Compound  Functional  Remark  Conduction band offset (barrier for electrons) [eV]
amorphous Sc0.8Ta0.2O1.7 on 4H-SiC  ML-r2SCAN with hybrid band edges  a learned potential made the glass; this method failed a lab check  0.50
monolayer MoTe2–Zr2Ta2O9 interface  ML-r2SCAN with hybrid band edges  a learned potential made the glass; this method failed a lab check  0.83
Ge–Si2Ta2O9 interface  ML-r2SCAN with hybrid band edges  a learned potential made the glass; this method failed a lab check  2.18
3C-SiC–HfO1.22N0.52 interface  ML-r2SCAN with hybrid band edges  a learned potential made the glass; this method failed a lab check  1.74
amorphous Al0.8La0.2O0.91N0.39 on monolayer WSe2  ML-r2SCAN with hybrid band edges  a learned potential made the glass; this method failed a lab check  1.84
GaN–Ti0.8P0.2O2.1 interface  ML-r2SCAN with hybrid band edges  a learned potential made the glass; this method failed a lab check  1.01
amorphous Lu0.9Sn0.1O1.55 on GaN  ML-r2SCAN with hybrid band edges  a learned potential made the glass; this method failed a lab check  0.74
GaN–La0.9Hf0.1O1.13N0.28 interface  ML-r2SCAN with hybrid band edges  a learned potential made the glass; this method failed a lab check  1.02